These calculated values have been blurred a little, so none is exact

zircon (ZrSiO4), vacancy on the O site / approximate HSE06 / transition level above valence band (+2/0) 3.59 eV
α-quartz SiO2 in P3221, nearest-neighbour configuration of a single P atom replacing Si and substitutional N on the O site / approximate HSE06 (remark: the host may rearrange around N_O–P_Si(-2)) / 0/-2 level relative to the VBM 6.84 eV
cubic BAs, nearest-neighbor pair of a vacancy on the B site and a missing As atom / approximate HSE06 (remark: v_As–v_B(-1) can rearrange into a lower defect; v_As–v_B can rearrange into a lower defect) / energy of the 0/-1 transition above the valence band top 0.32 eV
bulk hexagonal BN, Si on the B site next to a V_B vacancy / approximate HSE06 (remark: Si_B–v_B(+1) has rearranged away from the named sites) / ε(+1/0) above the valence band maximum 1.9 eV
cassiterite (SnO2), nearest-neighbor pair of a vacant O site and F at an O site / approximate HSE06 / thermodynamic charge transition level (+3/+1) from the valence band 1.89 eV
hexagonal La2O3, V_O vacancy next to a H_i interstitial / approximate HSE06 (remark: the atom fills the vacancy) / (+3/+1) level measured from the valence band maximum 2.6 eV
monoclinic ZrO2, single La atom replacing Zr as a nearest neighbour of Mg at a site normally held by Zr / approximate HSE06 (remark: the host may rearrange around La_Zr–Mg_Zr(+1); a lower state of La_Zr–Mg_Zr(+1) may be missing; the host may rearrange around La_Zr–Mg_Zr(0)) / +1/0 ionization level above the VBM 0.3 eV
monoclinic HfO2 in P21/c, Ca on the Hf sublattice next to Ti substituting for Hf / approximate HSE06 (remark: the host may rearrange around Ca_Hf–Ti_Hf(+1); the host may rearrange around Ca_Hf–Ti_Hf(0)) / ε(+1/0) − E_V 0.35 eV
zinc-blende GaP in F-43m, V_Ga-V_P complex / approximate HSE06 / +2/+1 level, VBM-referenced -0.14 eV
4H-SiC in P63mc, beryllium replacing a silicon atom next to germanium on the silicon site / approximate HSE06 / E(0/-1) − E_VBM 0.06 eV
Si-I, In on Si's site next to S on Si's site / approximate HSE06 / +1/0 ionization level above the VBM 0.82 eV
cubic Sc2O3, Mg on Sc's site next to interstitial H / approximate HSE06 / position of the 0/-2 level above the VBM 4.11 eV
rhombohedral LaAlO3 in R-3c, substitutional Si on the Al sublattice next to the O vacancy / approximate HSE06 / +2/+1 level relative to the VBM 3.69 eV
wurtzite AlN in P63mc, vacancy left by a missing Al atom adjacent to Be on the Al sublattice / approximate HSE06 (remark: Be_Al–v_Al can rearrange into a lower defect) / thermodynamic -1/-2 level above the valence band 2.75 eV
B1 MgO, B on the Mg sublattice and the F_O substitutional defect on neighbouring sites / approximate HSE06 (remark: B_Mg–F_O(-2) can rearrange into a lower defect; B_Mg–F_O can rearrange into a lower defect; at or just beyond a band edge in HSE06) / -1/-2 level relative to the VBM 6.42 eV
alpha-SnO in P4/nmm, interstitial H / approximate HSE06 (remark: at or just beyond a band edge in HSE06) / ε(+1/-1) above the valence band maximum 0.39 eV
hafnon, HfSiO4, complex of one B atom in place of a host Si atom and a single Si atom replacing Hf at nearest-neighbour separation / approximate HSE06 / E(0/-1) − E_VBM 2.21 eV
β-Si3N4, B on Si's site next to Si on N's site / approximate HSE06 (remark: B_Si–Si_N(0) can rearrange into a lower defect; B_Si–Si_N can rearrange into a lower defect) / thermodynamic +1/0 level above the valence band 2.07 eV
anatase TiO2, Y on Ti's site next to Y on Ti's site / approximate HSE06 / transition level above valence band (-1/-2) 1.18 eV
wurtzite GaN in P63mc, Mn on Ga's site next to a vacancy of N / approximate HSE06 / transition level above valence band (+1/0) 0.83 eV
ZB GaAs, Te at an As site beside a S atom occupying an As site / approximate HSE06 (remark: the host may rearrange around S_As–Te_As(0)) / transition level above valence band (+2/0) 1.09 eV
monoclinic Ga2O3, Ti_Ga substitutional defect and C substituting for O side by side / approximate HSE06 / +3/+1 thermodynamic level (from VBM) 2.63 eV
corundum (Al2O3), La on Al's site next to Ti on Al's site / approximate HSE06 / +3/+2 level, VBM-referenced -0.45 eV